Output of a DFT surrogate for possibly hypothetical materials.

Calculations on B–P–N–H glass (31 at.% B, 29 at.% P, 27 at.% N and 13 at.% H, density 2.261 g/cm³) with ML-r2SCAN+rVV10 (remark: a learned potential made the glass; the potential biases the coordination) yield a ⟨CN⟩ of 3.5.
Calculations on Ca4U2CO11 (I-4m2, no. 119) with ML-r2SCAN yield an E-modulus of 109 GPa.
Calculations on Mg3GaBiSe6 (R3) with ML-r2SCAN+rVV10 yield an average phonon frequency of 159 cm^-1.
Calculations on Ba10Se19 (P4_2/n, no. 86) with ML-r2SCAN yield an energy separation between the two lowest conduction bands of 0.02 eV.
Calculations on HoNb2Si2 (I4/mmm, no. 139) with ML-r2SCAN yield a plasmonic FOM (−Re ε/Im ε) at 633 nm of 0.00.
Calculations on RbCuF3 (C2/m, no. 12) with ML-r2SCAN+rVV10 yield a lattice vibrational free energy at 600 K of -130 meV atom⁻¹.
Calculations on NiMo2O7 (P2_1/c, no. 14) with ML-r2SCAN yield an elastic stiffness C44 of 30.2 GPa.
With ML-r2SCAN+rVV10, we obtain for LiCrMgTe3 (P2_1/m, no. 11) an energy offset ΔE to the next same-spin valence band of 0.065 eV.